P-3m1 MgAl2C2(10-11) on Pnma MoO3(100)
functional: ML-r²SCAN+rVV10 with HSE06 band edges
valence offset (film less substrate): 2.71 eV

Fm-3m PbSe(110) on Fd-3m Si(110), fit 3
functional: ML-r²SCAN+rVV10 with HSE06 band edges
valence offset (film less substrate): -0.03 eV

Nb2O5 (100) (C2/c) covered by La2Hf2O7 (110) (Fd-3m)
functional: ML-r²SCAN+rVV10 with HSE06 band edges
valence offset (film less substrate): 0.43 eV

C2/m CuNbO3(110) on P42/mnm FeGa3(001)
functional: ML-r²SCAN+rVV10 with HSE06 band edges
valence offset (film less substrate): -1.14 eV